Learned estimates of DFT results for materials that may not exist (not simulated directly):

| Compound | Space group | Theory | Elastic constant C13 [GPa] |
|---|---|---|---|
| Mn5Ni2 | C2/c | ML-DFT-r2SCAN | 53 |
| Rb4SiO4 | P21/c | ML-DFT-r2SCAN | 27 |
| Ba2Ga7Si | #115 | ML-DFT-r2SCAN | 33 |
| La2Cd2Sb3 | #12 | ML-r²SCAN+rVV10 | 36 |
| Sn7TaCl12 | #148 | ML-DFT-r2SCAN | 9 |
| KPaO(OH)4 | #2 | ML-DFT-r2SCAN | 23 |
| Au2CoGa4Ge2 | #139 | ML-DFT-r2SCAN | 81 |
| Ag2MgGe2S6 | #15 | ML-DFT-r2SCAN | 24 |